Estimates for ideal, clean interfaces

According to ML-r²SCAN+rVV10, a MgAg(100) (Pm-3m)/Al(111) (Fm-3m) stack has a work of separation (WoS) of 2.02 J/m^2.
At the ML-r²SCAN+rVV10 level, Pnma Ru2Si(001) on I-42d CuInS2(101) (remark: this method failed a lab check: work of separation) shows a work of separation (WoS) of 1.93 J/m^2.
According to ML-r²SCAN+rVV10, Fm-3m InTe(111) on Fm-3m Co2FeSi(110) has a work of separation (WoS) of 1.58 J/m^2.
At the ML-r²SCAN+rVV10 level, a Ti$_{2}$AlN(0001) (P6$_{3}$/mmc)/Ru$_{2}$B$_{3}$(10-11) (P6$_{3}$/mmc) stack shows a work of separation (WoS) of 5.89 J/m^2.
According to ML-r²SCAN+rVV10, P63/mmc ZrNi3(10-10) on Fm-3m Co(110) has a work of separation (WoS) of 4.19 J/m^2.
At the ML-r²SCAN+rVV10 level, a Hf$_{2}$Ge(211) (I4/mcm)/Ir(110) (Fm-3m) stack shows a work of separation (WoS) of 5.05 J/m^2.
According to ML-r²SCAN+rVV10, a HfC(100) (Fm-3m)/Ni$_{3}$Sn$_{4}$(001) (C2/m) stack has a work of separation (WoS) of 1.63 J/m^2.
At the ML-r²SCAN+rVV10 level, Pt(111) on LiTaO3(11−20) (lithium niobate structure) (remark: this method failed a lab check: a work of adhesion's change between two substrates) shows an interfacial cleavage energy of 1.33 J/m^2.